Surrogate-model predictions for real and hypothetical materials:

With ML-hybrid DFT (HSE06), we obtain for BaRe2O8·H2O [P-1] an estimated energy band gap of 5.62 eV.